Rough figures, taken from calculations and perturbed at random

cadmium telluride, As_Te–V_Te / approximate HSE06 (remark: the host may rearrange around As_Te–v_Te(-1)) / binding energy E_b (isolated defects minus complex) for (As_Te–V_Te)^- formed from As_Te^- + V_Te^0 0.07 eV
Sc2O3 in Ia-3, H migration by the interstitial mechanism, bixbyite, charge -1 / approximate r²SCAN / three-dimensional migration energy 1.2 eV
zinc selenide, V_Zn–V_Zn / approximate HSE06 (remark: v_Zn–v_Zn can rearrange into a lower defect) / binding energy E_b (isolated defects minus complex) for Fermi energy at mid-gap -0.52 eV
monoclinic zirconia in P2_1/c, Ga_Zr–Mg_Zr / approximate HSE06 (remark: the host may rearrange around Ga_Zr–Mg_Zr(0)) / binding energy E_b (isolated defects minus complex) for neutral pair from neutral constituents 1.29 eV
α-Al2O3 in R-3c, Cl on O's site next to a vacancy of Al / approximate HSE06 (remark: Cl_O–v_Al can rearrange into a lower defect; v_Al can rearrange into a lower defect) / binding energy E_b (isolated defects minus complex) for (Cl_O–V_Al)^2- formed from Cl_O^+ + V_Al^3- 3.3 eV
rhombohedral lanthanum aluminate in R-3c, F diffusing interstitially, 1+ charge state / approximate r²SCAN (remark: r2SCAN's barrier changed by +0.34 eV from the smaller supercell to the larger, so it may not be converged in the cell's size; At the highest saddle the closed shell isn't the lowest electronic state) / E_mig within the (0 0 1) plane 3.05 eV
InGaZnO4 in P2/m, Mg on Zn's site next to Zn on Ga's site, an ordered alloy / approximate HSE06 / acceptor ionization energy (0/−) 0.8 eV
germanium, Sn_Ge–O_i / approximate HSE06 / binding energy E_b (isolated defects minus complex) for Fermi energy at mid-gap -0.45 eV
beta-gallium oxide in C2/m, C_O–Mg_Ga / approximate HSE06 (remark: the host may rearrange around C_O–Mg_Ga(+3)) / charge-state transition level (3+/2+) referenced to the VBM 3.08 eV
silicon, Sn_Si–N_i / approximate HSE06 / charge-state transition level (+/0) referenced to the VBM 0.63 eV
monoclinic hafnium oxide, N_O–Li_i / approximate HSE06 (remark: some electrons of N_O–Li_i(-2) may be the host's own) / charge-state transition level (0/2−) referenced to the VBM 5.59 eV
wurtzite ZnO in P63mc, S on O's site next to a vacancy of Zn / approximate HSE06 (remark: S_O–v_Zn can rearrange into a lower defect) / binding energy E_b (isolated defects minus complex) for neutral pair from neutral constituents 2.14 eV
gold, migration of the In_Au–V_Au pair / approximate r²SCAN / three-dimensional migration energy 0.25 eV
hexagonal lanthanum oxide in P-3m1, Y_La–V_O / approximate HSE06 / binding energy E_b (isolated defects minus complex) for Fermi energy at mid-gap 0.36 eV
gallium nitride, C_Ga–Li_Ga / approximate HSE06 / binding energy E_b (isolated defects minus complex) for (C_Ga–Li_Ga)^- formed from C_Ga^+ + Li_Ga^2- 1.48 eV
rutile SnO2 in P42/mnm, Ta on Sn's site next to interstitial H / approximate HSE06 / binding energy E_b (isolated defects minus complex) for (Ta_Sn–H_i)^2+ formed from Ta_Sn^+ + H_i^+ -0.69 eV
WC-type tantalum nitride in P-6m2, migration of the P_N–V_N pair / approximate r²SCAN / E_mig within the (0 0 1) plane 4.62 eV
TiO2 in P42/mnm, Br migration by the interstitial mechanism, rutile, charge -1 / approximate r²SCAN (remark: In r2SCAN another form that isn't compact lies up to 0.2 eV below the one that the barrier counts from; The lowest form's or the saddle's largest moves, in the smaller cell and then in HSE06, add up to over 0.8 Å, so HSE06's value is less sure) / three-dimensional migration energy 1.76 eV
ordered Hf0.5Zr0.5O2 in Pc, Ta_Hf–O_i, an ordered alloy / approximate HSE06 (remark: the host may rearrange around Ta_Hf–O_i(-7); Ta_Hf–O_i(-7) may not be converged; some electrons of Ta_Hf–O_i(-7) may be the host's own; Ta_Hf(-5) may not be converged) / binding energy E_b (isolated defects minus complex) for (Ta_Hf–O_i)^7- formed from Ta_Hf^5- + O_i^2- -0.55 eV
c-boron nitride, O_N–V_N / approximate HSE06 (remark: O_N–v_N can rearrange into a lower defect; v_N can rearrange into a lower defect) / binding energy E_b (isolated defects minus complex) for neutral pair from neutral constituents 3.44 eV
zinc-blende InP in F-43m, C on P's site next to a vacancy of In / approximate HSE06 (remark: C_P–v_In(0) can rearrange into a lower defect; C_P–v_In can rearrange into a lower defect; v_In(0) can rearrange into a lower defect; the host may rearrange around v_In(0); v_In can rearrange into a lower defect) / binding energy E_b (isolated defects minus complex) for neutral pair from neutral constituents 2.08 eV
molybdenite (molybdenum disulfide) in P6_3/mmc, Ti_Mo–V_S / approximate HSE06 / binding energy E_b (isolated defects minus complex) for (Ti_Mo–V_S)^2- formed from Ti_Mo^2- + V_S^0 -0.03 eV
alpha-quartz silica, Al_Si–Ge_Si / approximate HSE06 / charge-state transition level (+/0) referenced to the VBM -0.17 eV
4H-SiC in P63mc, Al on Si's site next to Si on C's site / approximate HSE06 (remark: Al_Si–Si_C(+5) may not be converged; Al_Si–Si_C(+4) may not be converged) / charge-state transition level (5+/4+) referenced to the VBM -0.16 eV